Machine-learning estimates for known or invented materials:

ML-HSE predicts that the Gd2HfO5(001) surface in Cmcm, #63 (from the bulk band edges) has an ionization energy of 4.90 eV.